Mg2RuO4 in Imma, (101) surface plane by ML-r2SCAN → ionisation energy 3.24 eV
MgGaAlS3Se in P1 by ML-r²SCAN+rVV10 → electron effective mass m* 0.37 m_e
Mn3Si2 in P-6m2, (11-24) surface plane by ML-r2SCAN → work function φ 4.36 eV
Li2MgMnO4 in P2/c by ML-r²SCAN+U → incompressibility 127 GPa
amorphous Al71Si21N8 oxynitride with 13% N by ML-r2SCAN (remark: a learned potential made the glass) → zero-frequency dielectric constant 8.3
amorphous Sb17Se65Te18 by ML-r²SCAN with HSE06's shift (remark: a learned potential made the glass; this method failed a lab check) → predicted E_Tauc 0.95 eV
SrCaSn6Te8 in I-4 by ML-r²SCAN+rVV10 → predicted bandgap 0.86 eV
C6H6AgFN4O4 in P-1 by ML-HSE06 → predicted bandgap 3.78 eV
interface between LaS and Si (110) by ML-r2SCAN → interfacial energy 1.06 J/m2
AlB3C3 in R-3c by ML-HSE06 → predicted bandgap 1.58 eV
YScSe3 in C2/m, Br_Se, in the growth environment that most promotes this defect by ML-r²SCAN+rVV10 with HSE06 band edges (remark: further charges may be stable) → E_form (E_F at midgap) -0.46 eV
TaSi2 (0001) covered by W (110) by ML-r²SCAN+rVV10 (remark: this method failed a lab check) → ideal work of separation (W_sep) 5.44 J/m2
OSiTe3 in R-3 by ML-r²SCAN+rVV10 → mean κ_lat at 300 K with no phonon–isotope scattering (r2SCAN phonon BTE) 2.93 W/(m·K)
glassy SrO-ZrO2-Al2O3 (41 mol% ZrO2 and 2.6 mol% Al2O3, balance SrO) by ML-r²SCAN+rVV10 (remark: a learned potential made the glass) → per-atom formation energy -3.40 eV per atom
NiIrSn4 in Aea2 by ML-r2SCAN → formation energy per atom -0.19 eV per atom
RhVTe2 in P21/m, (101) surface plane by ML-r²SCAN+rVV10 → surface energy σ 0.66 J/m2
Ti-terminated Ti2SC (0001) covered by Pt (111) by ML-r²SCAN+rVV10 (remark: this method failed a lab check) → ideal work of separation (W_sep) 5.92 J/m2
glassy B2O3-ZnO-SrO (36.1 mol% ZnO and 13.5 mol% SrO, balance B2O3) by ML-r²SCAN+rVV10 (remark: a learned potential made the glass) → mass per unit volume 3.17 g/cm3
Si (110)/Ca3VN3 (100) junction by ML-r²SCAN+rVV10 with HSE06 band edges → VBO (Si − Ca3VN3) 0.20 eV
Mg2Sc3ZnCu3 in R3 by ML-r2SCAN (remark: without LO-TO splitting) → highest-frequency Γ mode without LO–TO splitting 272 cm⁻¹
Cd2SeS in P-4m2, As_S by ML-r²SCAN+rVV10 with HSE06 band edges (remark: further charges may be stable) → (0/−1) thermodynamic transition level above the valence band edge 0.88 eV
Ca4SeTe3 in R-3m, (12-38) surface by ML-r2SCAN → surface energy σ 0.46 J/m2
BeSiAsP in I212121, (001) surface plane, from the bulk band edges by ML-r2SCAN → ionisation energy 5.73 eV
glassy Si0.81Zr0.1B0.09OxNy (N/(N+O) = 0.25) by ML-r²SCAN with HSE06's shift (remark: a learned potential made the glass; this method failed a lab check) → predicted E_Tauc 4.50 eV